| crystal | method | remark | result |
|---|---|---|---|
| film of CuGa2 on CdZnTe2(001) | ML-r2SCAN with HSE06 band edges | this method failed a lab check | n-SBH 0.60 eV |
| 1L-Bi2Te3 contacted by Td-WTe2 | ML-r2SCAN+rVV10 | - | work of separation without relaxation 0.25 J/m² |